Q: What does ML-r2SCAN meta-GGA give for a-ZrO₂ covered by crystalline PtTa, interfacial oxygen 7 nm⁻² (remark: a learned potential made the glass; this method failed a lab check)?
A: The effective work function is 4.56 eV.

Task: estimate the ML-r2SCAN meta-GGA result for CaCd on amorphous SiO2 (remark: a learned potential made the glass; this method failed a lab check).
Answer: effective work function 3.05 eV

Task: estimate the ML-r2SCAN meta-GGA result for a-HfO₂ covered by MoY (remark: a learned potential made the glass; this method failed a lab check).
Answer: effective work function 3.29 eV

Q: What does ML-r2SCAN meta-GGA give for a-ZrO₂ covered by CdHf (remark: a learned potential made the glass; this method failed a lab check)?
A: The effective work function is 3.68 eV.

Task: estimate the ML-r2SCAN meta-GGA result for a-HfO₂ covered by Hf₃Pb, interfacial oxygen 7 nm⁻² (remark: a learned potential made the glass; this method failed a lab check).
Answer: effective work function 3.57 eV

Task: estimate the ML-r2SCAN meta-GGA result for a-HfO₂ covered by crystalline MoV, interfacial oxygen 7 nm⁻² (remark: a learned potential made the glass; this method failed a lab check).
Answer: effective work function 4.35 eV

Task: estimate the ML-r2SCAN meta-GGA result for a-Al₂O₃ covered by crystalline Sr, interfacial oxygen 4.5 nm⁻² (remark: a learned potential made the glass; this method failed a lab check).
Answer: effective work function 3.13 eV

Q: What does ML-r2SCAN meta-GGA give for a-HfO₂ covered by largely disordered CdPt, interfacial oxygen 2 nm⁻² (remark: a learned potential made the glass; this method failed a lab check)?
A: The effective work function is 5.15 eV.

Task: estimate the ML-r2SCAN meta-GGA result for a-Al₂O₃ covered by NiTc (remark: a learned potential made the glass; this method failed a lab check).
Answer: effective work function 4.37 eV

Task: estimate the ML-r2SCAN meta-GGA result for a-ZrO₂ covered by Fe₃Ti (remark: a learned potential made the glass; this method failed a lab check).
Answer: effective work function 4.00 eV

Q: What does ML-r2SCAN meta-GGA give for a-Al₂O₃ covered by Mo₃Y, interfacial oxygen 2 nm⁻² (remark: a learned potential made the glass; this method failed a lab check)?
A: The effective work function is 3.51 eV.

Q: What does ML-r2SCAN meta-GGA give for a-Al₂O₃ covered by crystalline Sc, interfacial oxygen 4.5 nm⁻² (remark: a learned potential made the glass; this method failed a lab check)?
A: The effective work function is 3.22 eV.